compound; symmetry; method; remark; result
Zn3SSe2; Imm2; ML-r2SCAN; -; r2SCAN-calculated ε_inf 6.11
Cs2CeS2Cl2; I4/mmm; ML-r²SCAN+rVV10; -; predicted Eg 0.76 eV
Ba3Ir/amorphous SiO2 interface; -; ML-r2SCAN; "a learned potential made the glass; this method failed a lab check"; gate electrode EWF 2.79 eV
RhSn2 on top of GaSb(110); -; ML-r²SCAN with HSE06 band edges; this method failed a lab check; n-SBH 0.41 eV
Fe3Te3O9(TeO3); P2_1/c; ML-r²SCAN+U and HSE06; -; high-frequency dielectric constant ε∞ 4.63
Ir(111) on Ta3N5(011) (pseudobrookite structure); -; ML-r²SCAN+rVV10 with HSE06 band edges; -; n-SBH 0.51 eV
RhGe2; Cmce; ML-r2SCAN; -; predicted Eg 0.00 eV
melt-quenched amorphous Ti28.7Si2.7Bi2.4O66.3; -; ML-r²SCAN+rVV10; a learned potential made the glass; formation energy per atom (E_form) -3.16 eV atom⁻¹